# Learned estimates of DFT results for real and hypothetical materials

[ML-r2SCAN+rVV10 with HSE06 band edges] Cu₃Au(111) bonded to TeO₂(100): barrier height ΦBn = 1.79 eV
[ML-r2SCAN with hybrid band edges] Ga₀.₈Al₀.₂O₁.₅/single-layer MoS₂ interface (remark: a learned potential made the glass; this method failed a lab check): conduction-band edge of Ga₀.₈Al₀.₂O₁.₅ above that of MoS₂ = 0.47 eV
[ML-DFT (r2SCAN)] interface between Ir₂Si and Ga₂AsSb(001): specific interface energy γi = 0.79 J/m2
[ML-DFT (r2SCAN)] amorphous magnesium silicon strontium yttrium oxide (Mg₀.₃₈Si₀.₃Sr₀.₂Y₀.₁₂O₁.₃₆) (remark: a learned potential made the glass): formation energy per atom (ΔEf) = -3.15 eV/atom
[ML-DFT (r2SCAN)] Ag₂CdSnSe₃S [Cm], (010) surface: surface formation energy = 0.40 J/m2
[ML-DFT (r2SCAN)] Ru₂Au₃ [C2/m]: bulk modulus B0 = 186 GPa
[ML-HSE06 with spin–orbit coupling] interface of HgₓZn₁₋ₓSe (x = 0.5625) with MgSe₁₋ₓTeₓ (x = 0.5) (substrate: ZnTe(001)) (remark: this method failed a lab check): valence-band edge of Hg₀.₅₆₂₅Zn₀.₄₃₇₅Se above that of MgSe₀.₅Te₀.₅ = 0.40 eV
[ML-DFT (r2SCAN)] Ra3Ge2O7 [Fmm2], (100) surface: valence band maximum below the vacuum level = 3.82 eV
[ML-r2SCAN with hybrid band edges] Ta₀.₉Sr₀.₁O₁.₇₁P₀.₄₃/GaN interface (remark: a learned potential made the glass; this method failed a lab check): conduction-band edge of Ta₀.₉Sr₀.₁O₁.₇₁P₀.₄₃ above that of GaN = 1.19 eV
[ML-DFT (r2SCAN)] Sr₃Ca₃Si₉Ir₂Pt [Fmmm]: bulk modulus B0 = 79 GPa
[ML-HSE06 with spin–orbit coupling] InAs/In0.6875Al0.3125As0.875P0.125 on In0.8125Al0.1875As(001) (remark: this method failed a lab check): valence-band edge of InAs above that of In₀.₆₈₇₅Al₀.₃₁₂₅As₀.₈₇₅P₀.₁₂₅ = 0.20 eV
[ML-r2SCAN+U on a learned potential's paths] GdGeO₃ [Pnma], O interstitial migration, ion charge: -2, path: the easiest: migration barrier = 0.52 eV
[ML-DFT (r2SCAN)] Cs2OsF6 [P-3m1]: low-frequency dielectric constant = 6.16
[ML-HSE06 with spin–orbit coupling] interface of InP with In₀.₁₈₇₅Al₀.₈₁₂₅As₀.₇₅Sb₀.₂₅ (substrate: InP(110)) (remark: this method failed a lab check): conduction-band edge of In₀.₁₈₇₅Al₀.₈₁₂₅As₀.₇₅Sb₀.₂₅ above that of InP = 0.64 eV
[ML-DFT (r2SCAN)] Bi8ZrSi7O28 [Cm]: average lattice thermal conductivity κL at 300 K without isotope scattering (Boltzmann transport equation, r2SCAN) = 1.43 W/(m K)
[ML-r2SCAN+rVV10] PdTe₂/single-layer HfS₂ contact: unrelaxed separation energy per unit area = 0.24 J/m2
[ML-RPBE] strontium scandate [Fd3̄m], (100) surface: DFT-RPBE adsorption energy E_ads of H = 0.60 eV
[ML-r2SCAN+rVV10, quasi-harmonic to first order] AgScO₂ [I4̄2d]: mean linear thermal expansion coefficient at 300 K from r2SCAN = 2.6 10⁻⁶/K
[ML-DFT (r2SCAN)] RuSiAsP [Pmc2₁]: formation energy from the elements = -0.38 eV/atom
[ML-r2SCAN+rVV10] TiSe₂ in bilayer form (remark: this method failed a lab check): W_sep = 0.329 J/m2
[ML-DFT (r2SCAN)] V₅IrPd₄ [P4/mmm]: ωp = 3.78 eV
[ML-r2SCAN+rVV10] TlInAl2As4 [I-4]: predicted electronic band gap = 0.77 eV
[ML-DFT (r2SCAN)] Pd₂Mn₃FeSi₄ [P3]: modulus of rigidity = 73 GPa
[ML-r2SCAN with HSE06 band edges] beryllium diphosphide [C2/c], C at the P position (remark: further charges may be stable): charge-state transition level (-/0) referenced to the VBM = 0.14 eV